Estimated by a model fitted to DFT

When tetragonal NbAs(001) on monoclinic MoO2(100) is calculated with ML-r2SCAN+rVV10, the work per unit area to separate the interface into two free surfaces is 3.16 J/m^2.
When hexagonal Sm(0001) on cubic TbNiSb(110) is calculated with ML-r2SCAN+rVV10 (remark: this method failed a lab check: work of separation), the work per unit area to separate the interface into two free surfaces is 2.22 J/m^2.
We ran ML-r2SCAN+rVV10 on AgMg(110)/Al-ended Ta2AlC(0001) (211 MAX type) (remark: this method has passed no lab check, and failed one on pairs that react) and found that its reversible work per unit area to separate the interface into two free surfaces is 2.4 J/m^2.
When cubic CdTe(100) on trigonal ZrSe2(0001) is calculated with ML-r2SCAN+rVV10, the work per unit area to separate the interface into two free surfaces is 0.27 J/m^2.
We ran ML-r2SCAN+rVV10 on orthorhombic Fe3Al2Si4(010) on trigonal CaZn2P2(0001) (remark: this method failed a lab check: work of separation) and found that its work per unit area to separate the interface into two free surfaces is 1.94 J/m^2.
When D0a Cu3Al(021) on orthorhombic TcP3(100) is calculated with ML-r2SCAN+rVV10 (remark: this method failed a lab check: work of separation), the work per unit area to separate the interface into two free surfaces is 2.11 J/m^2.
When Fm-3m Mg2Sn(110) on I-42m Cu2ZnSiTe4(110) is calculated with ML-r2SCAN+rVV10, the work per unit area to separate the interface into two free surfaces is 0.81 J/m^2.
We ran ML-r2SCAN+rVV10 on hexagonal Ti2AlC(0001) on zircon-type TaBO4(110) (remark: this method failed a lab check: work of separation) and found that its work per unit area to separate the interface into two free surfaces is 3.58 J/m^2.
When monoclinic Ta6S(001) on α-GaGeTe(0001) is calculated with ML-r2SCAN+rVV10 (remark: this method failed a lab check: work of separation), the work per unit area to separate the interface into two free surfaces is 1.95 J/m^2.
When cubic Ta3Al2C(110) on monoclinic MgWO4(110) is calculated with ML-r2SCAN+rVV10 (remark: this method failed a lab check: work of separation), the work per unit area to separate the interface into two free surfaces is 1.67 J/m^2.
We ran ML-r2SCAN+rVV10 on delafossite PtCoO2(0001) on chalcopyrite-type ZnSnSb2(110) (remark: this method failed a lab check: work of separation) and found that its work per unit area to separate the interface into two free surfaces is 3.65 J/m^2.
When cubic MgPd(110) on fcc Cu(100) is calculated with ML-r2SCAN+rVV10, the work per unit area to separate the interface into two free surfaces is 2.73 J/m^2.
When Fm-3m SrF2(110) on P-6m2 InSe(0001) is calculated with ML-r2SCAN+rVV10, the work per unit area to separate the interface into two free surfaces is 0.23 J/m^2.
We ran ML-r2SCAN+rVV10 on FeSi-type PdGa(100) on CsCl-type PrMg(100) and found that its work per unit area to separate the interface into two free surfaces is 2.51 J/m^2.
We ran ML-r2SCAN+rVV10 on tetragonal TaAs(103) on trigonal Mg3Sb2(0001) (remark: this method failed a lab check: work of separation) and found that its work per unit area to separate the interface into two free surfaces is 1.13 J/m^2.
We ran ML-r2SCAN+rVV10 on Os(0001)/ZnTiO3(10−14) (ilmenite type) (remark: this method failed a lab check: a work of adhesion's change between two substrates) and found that its reversible work per unit area to separate the interface into two free surfaces is 1.78 J/m^2.